- iridium silver germanide (Ir2AgGe) (space group C2/m, no. 12): ML-r²SCAN predicted band gap 0.00 eV
- zinc manganese indium fluoride (Zn4MnIn2F8) (space group I-4m2, no. 119): ML-r²SCAN+rVV10 predicted band gap 1.17 eV